{"compound": "tetragonal CoNbTi₄", "space_group": "P4/mmm", "method": "ML-r²SCAN", "elastic constant (C66) [GPa]": 29.2}
{"compound": "tetragonal Er₂Ni₂Ru", "space_group": "I4/mmm", "method": "ML-r²SCAN", "elastic constant (C66) [GPa]": 49.3}
{"compound": "monoclinic Ni₃Pd₂Pt₃", "space_group": "C2/m", "method": "ML-r²SCAN", "elastic constant (C66) [GPa]": 101.6}
{"compound": "orthorhombic Cu₃In₂Sr", "space_group": "Cmmm", "method": "ML-r²SCAN", "elastic constant (C66) [GPa]": 31.7}
{"compound": "Ta5VFe4GePd3", "space_group": "P4/mmm", "method": "ML-r²SCAN", "elastic constant (C66) [GPa]": 67.9}
{"compound": "CaNi5Zn7", "space_group": "Imm2", "method": "ML-r²SCAN", "elastic constant (C66) [GPa]": 40.6}
{"compound": "tetragonal FeSb₅", "space_group": "P4/m", "method": "ML-r²SCAN", "elastic constant (C66) [GPa]": 32.6}
{"compound": "triclinic Dy₂O₁₄S₂Te₂Zn", "space_group": "P1̄", "method": "ML-r²SCAN", "elastic constant (C66) [GPa]": 30.2}
{"compound": "monoclinic C₂Hf₃Nb", "space_group": "C2/m", "method": "ML-r²SCAN", "elastic constant (C66) [GPa]": 68.7}
{"compound": "CaTaIr2In", "space_group": "I-4m2", "method": "ML-r²SCAN", "elastic constant (C66) [GPa]": 57.3}
{"compound": "Ba7SrLaY7Sn16Rh8", "space_group": "C2/m", "method": "ML-r²SCAN", "elastic constant (C66) [GPa]": 30.7}
{"compound": "tetragonal Al₅PtZr", "space_group": "P4/mmm", "method": "ML-r²SCAN", "elastic constant (C66) [GPa]": 53.6}
{"compound": "tetragonal AuBa₅Pt₂", "space_group": "I4/mcm", "method": "ML-r²SCAN", "elastic constant (C66) [GPa]": 10.7}
{"compound": "tetragonal RuZr₈", "space_group": "I4/mmm", "method": "ML-r²SCAN", "elastic constant (C66) [GPa]": 18.4}
{"compound": "tetragonal GeLa₅Te₈", "space_group": "I4̄", "method": "ML-r2SCAN+rVV10", "elastic constant (C66) [GPa]": 22.8}
{"compound": "tetragonal Cu₈MgPSb₄Sr₂", "space_group": "P4̄m2", "method": "ML-r²SCAN", "elastic constant (C66) [GPa]": 28.8}